Estimates, from a fitted model

# ML-estimated band gap [eV]; ML-estimated formation enthalpy [eV/atom]; ML-estimated Debye temperature [K]
hexagonal Al₀.₉In₀.₁N (P6₃mc) = 4.95 -1.47 819
CsLaTiO₄ = 4.39 -3.26 329
BaTiN₂ = 1.64 -1.48 381
AgAlAs₂S₆ = 2.05 -0.42 225
GeS₀.₉₆Se₀.₀₄ = 1.58 -0.35 270
Bi₁.₆Sb₀.₄YO₄Br = 2.16 -2.13 285
Cd2SnP2 = 0.73 -0.18 236
NaGeBi₃O₇ = 3.10 -1.53 277
ZnPbI2O6 = 3.40 -0.90 217
Rb₀.₀₁K₀.₉₉NdO₂ = 5.07 -2.92 368
Ba₂NaCr₃S₅ = 0.88 -1.43 273
TlYbTe₂ = 0.85 -1.06 141
La₄Ge₃Te₆O₆ = 1.16 -2.05 217
Li0.1Zn0.9Ge1.65Ga0.35N3 (P63mc) = 3.15 -0.43 583
Sr0.5Ca0.5O (Fm-3m) = 6.12 -3.18 505
Hf₀.₂₅Sn₀.₇₅O₂ = 4.20 -2.45 530